Machine-learning estimates for real and hypothetical materials (not calculations):

Task: estimate the ML-r2SCAN+rVV10 result for the PdBi2/single-layer PtTe2 contact.
Answer: Wad (unrelaxed) 0.5 J/m²

Q: What does ML-r2SCAN+rVV10 give for the TaC(100)/single-layer PtTe2 contact?
A: The Wad (unrelaxed) is 1.0 J/m².

Q: What does ML-r2SCAN+rVV10 give for the 1T-TaS2/single-layer MoS2 contact?
A: The Wad (unrelaxed) is 0.3 J/m².

Q: What does ML-r2SCAN+rVV10 give for the Td-MoTe2/single-layer PdS2 contact?
A: The Wad (unrelaxed) is 0.3 J/m².

Task: estimate the ML-r2SCAN+rVV10 result for monolayer GaSe on graphite.
Answer: Wad (unrelaxed) 0.3 J/m²

Task: estimate the ML-r2SCAN+rVV10 result for the Ti2CCl2/single-layer MoSSe (S side down) contact.
Answer: Wad (unrelaxed) 0.3 J/m²

Task: estimate the ML-r2SCAN+rVV10 result for the Ta2Se/single-layer GeS contact.
Answer: Wad (unrelaxed) 0.3 J/m²

Q: What does ML-r2SCAN+rVV10 give for the Ta(110)/single-layer GeS contact?
A: The Wad (unrelaxed) is 5.1 J/m².